# Surrogate-model predictions for possibly hypothetical materials (not calculations)

[ML-r²SCAN+U] RaNi4O8 (space group R-3m): bulk modulus K = 94 GPa
[ML-r²SCAN with HSE06 band edges] YIn/Si(100) interface, with segregated Zn (remark: this method failed a lab check): electron Schottky barrier = 0.19 eV
[ML-r²SCAN+rVV10] PdSb2S4 (space group P21/c, No. 14): electron effective mass = 0.78 m₀
[an ML model of a learned potential] a-GeAsSbSe (atomic ratio Ge:As:Sb:Se = 12:59:2:27): density (d) = 4.50 g/cm^3
[ML-r²SCAN+rVV10 with HSE06 band edges] CuIn3P2Te2 (space group P-4m2, No. 115), C at the P position (remark: further charges may be stable): (-/0) defect level above the top of the valence band = 0.01 eV
[ML-r2SCAN] Bi3Cu–amorphous HfO2 interface (remark: a learned potential made the glass; this method failed a lab check): EWF = 4.43 eV
[ML-r2SCAN] Mo6AgC (space group I4mm, No. 107): elastic shear modulus = 100 GPa
[ML-HSE06 with spin–orbit coupling] In0.8125Ga0.1875As0.375P0.625/Al0.8125Ga0.1875As0.125Sb0.875 on AlAs(110) (remark: this method failed a lab check): conduction band lineup (Al0.8125Ga0.1875As0.125Sb0.875 measured from In0.8125Ga0.1875As0.375P0.625) = 0.14 eV